* MgPt3Ga3 (R-3): ML-r2SCAN estimated energy gap 0.0 eV